Machine-learning estimates for known or invented materials

Pb(110) contact to YN(100); ML-r²SCAN+rVV10 with HSE06 band edges (remark: this method failed a lab check); electron barrier: -0.1 eV
Ag(100) contact to PbClF(001); ML-r²SCAN+rVV10 with HSE06 band edges (remark: this method failed a lab check); electron barrier: 0.4 eV
I4/mmm Gd2BiO2(001) on P41212 SiO2(001); ML-r²SCAN+rVV10 with HSE06 band edges (remark: this method failed a lab check; 4f levels left out); electron barrier: 2.5 eV
WC(11-20) contact to SrTiO<sub>3</sub>(100), fit 2; ML-r²SCAN+rVV10 with HSE06 band edges (remark: this method failed a lab check); electron barrier: 0.4 eV
R-3m PtTe(0001) on P63/mmc BN(0001); ML-r²SCAN+rVV10 with HSE06 band edges (remark: this method failed a lab check); electron barrier: 3.4 eV
Ni<sub>3</sub>N(0001) contact to BeSe(110); ML-r²SCAN+rVV10 with HSE06 band edges (remark: this method failed a lab check); electron barrier: 1.4 eV
Pt<sub>2</sub>Si(112) contact to CdBr<sub>2</sub>(0001) [4H polytype]; ML-r²SCAN+rVV10 with HSE06 band edges (remark: this method failed a lab check); electron barrier: 0.8 eV
Mo(111) contact to AlN(11-20), fit 3; ML-r²SCAN+rVV10 with HSE06 band edges (remark: this method failed a lab check); electron barrier: 2.6 eV
MoSi<sub>2</sub>(001) contact to SrO(100); ML-r²SCAN+rVV10 with HSE06 band edges (remark: this method failed a lab check); electron barrier: 1.8 eV
Pm-3m BaNbO3(110) on F-43m CdS(110); ML-r²SCAN+rVV10 with HSE06 band edges (remark: this method failed a lab check); electron barrier: -0.3 eV
P63/mmc MnAs(10-10) on Pna21 ZnCl2(010); ML-r²SCAN+rVV10 with HSE06 band edges (remark: this method failed a lab check); electron barrier: 2.1 eV
HoMg(100) contact to MgBr<sub>2</sub>(0001); ML-r²SCAN+rVV10 with HSE06 band edges (remark: this method failed a lab check; 4f levels left out); electron barrier: 0.2 eV